# Output of a DFT surrogate for real and hypothetical materials (not calculations)

ML-r2SCAN meta-GGA run on Zr3Sb [C2/c], (100) surface finished: surface energy = 1.52 J/m2
ML-r2SCAN+D4 run on SbBi [R3m], (0001) surface finished: surface energy = 0.28 J/m2
ML-r2SCAN meta-GGA run on Hf7TaO16 [P1], (001) surface finished: surface energy = 1.41 J/m2
ML-r2SCAN+rVV10 run on Ba4SiNiP8 [No. 4], (100) slab finished: surface energy = 0.66 J/m2
ML-r2SCAN meta-GGA run on PaPt3B2 [Cmmm], (131) surface finished: surface energy = 1.46 J/m2
ML-r2SCAN meta-GGA run on La2SnMg2 [No. 139], (105) slab finished: surface energy = 0.85 J/m2
ML-r2SCAN meta-GGA run on MnRu4AlB2 [No. 187], (0001) slab finished: surface energy = 2.38 J/m2
ML-r2SCAN meta-GGA run on Nb4NP3 [No. 194], (0001) slab finished: surface energy = 2.30 J/m2
ML-r2SCAN meta-GGA run on Mo5GeAs2 [No. 140], (001) slab finished: surface energy = 1.39 J/m2
ML-r2SCAN meta-GGA run on TiAl7GaNi13 [No. 38], (111) slab finished: surface energy = 2.05 J/m2
ML-r2SCAN meta-GGA run on CdIn2As2Cl2 [No. 31], (010) slab finished: surface energy = 0.09 J/m2
ML-r2SCAN meta-GGA run on Ta3ZrNbSnB8Bi [No. 59], (013) slab finished: surface energy = 1.49 J/m2
ML-r2SCAN meta-GGA run on RbHgF3 [No. 221], (210) slab finished: surface energy = 0.35 J/m2
ML-r2SCAN meta-GGA run on Pr(SO4)(OH) [No. 14], (110) slab finished: surface energy = 0.56 J/m2
ML-r2SCAN meta-GGA run on Rh3Ir2Pt4 [No. 12], (001) slab finished: surface energy = 2.21 J/m2
ML-r2SCAN meta-GGA run on Na2AgHgF8 [No. 2], (001) slab finished: surface energy = 0.23 J/m2